Rough figures, taken from calculations and perturbed at random

* cubic Y2O3 [Ia-3], Al_Y–F_O pair: approximate DFT-HSE06 binding energy E_b (neutral pair from neutral constituents, positive if bound) 0.07 eV